Predictions of a model fitted to DFT for materials that may not exist (not simulated directly)

* CsAgCa2Cl6 (R3): ML-r²SCAN+rVV10 formation energy from the elements -2.3 eV per atom
* CuB4O7 (Cmcm): ML-r²SCAN+D4 formation energy from the elements -2.3 eV per atom
* Ga2PtCoO6 (Pbam): ML-r²SCAN+U formation energy from the elements -1.5 eV per atom
* TiW2N3 (C2/m): ML-r2SCAN formation energy from the elements -0.8 eV per atom
* Zn2Mn9Y3Sr4N27 (P3): ML-r²SCAN+U formation energy from the elements -0.6 eV per atom
* GeS2 (C2/m): ML-r2SCAN formation energy from the elements -0.3 eV per atom
* CsNb3S6 (P63/mcm): ML-r2SCAN formation energy from the elements -1.4 eV per atom
* BiRhNb (F-43m): ML-r²SCAN+rVV10 formation energy from the elements -0.2 eV per atom